| crystal | method | remark | φBn [eV] |
|---|---|---|---|
| MoB on GaAs(001) | ML-r2SCAN with HSE06 band edges | this method failed a lab check | 0.7 |
| AlGaN2(000-1) contacted by CuGa2 | ML-r2SCAN with HSE06 band edges | this method failed a lab check | 1.6 |
| Zn on 4H-SiC(0001) | ML-r2SCAN with HSE06 band edges | this method failed a lab check | 1.4 |
| zinc oxide (0001) contacted by iron platinum | ML-r2SCAN with HSE06 band edges | this method failed a lab check | 0.4 |
| NbRh3 on 3C-SiC(001) | ML-r2SCAN with HSE06 band edges | this method failed a lab check | 0.7 |
| Ga2AsSb(001) contacted by AuGa | ML-r2SCAN with HSE06 band edges | this method failed a lab check | 0.2 |
| 4H-SiC(000-1) contacted by hafnium digermanide | ML-r2SCAN with HSE06 band edges | this method failed a lab check | 1.5 |
| Zr2Si on ZnO(0001) | ML-r2SCAN with HSE06 band edges | this method failed a lab check | -0.5 |
| Mo3Ge on SiGe(001) | ML-r2SCAN with HSE06 band edges | this method failed a lab check | 0.7 |
| V2H on diamond(110) | ML-r2SCAN with HSE06 band edges | this method failed a lab check | 4.3 |
| silicon(110) contacted by AuGa, with segregated As | ML-r2SCAN with HSE06 band edges | this method failed a lab check | 0.5 |
| Ga2AsP(001) contacted by Ti5Ge3 | ML-r2SCAN with HSE06 band edges | this method failed a lab check | 1.0 |
| c-BN(001) contacted by Ni2In | ML-r2SCAN with HSE06 band edges | this method failed a lab check | 3.4 |
| diamond(100) contacted by Ti2Pd3 | ML-r2SCAN with HSE06 band edges | this method failed a lab check | 3.9 |
| ZrAl3 on Ge(111) | ML-r2SCAN with HSE06 band edges | this method failed a lab check | 0.5 |
| AlGaN2(10-10) contacted by ScIn3 | ML-r2SCAN with HSE06 band edges | this method failed a lab check | 1.4 |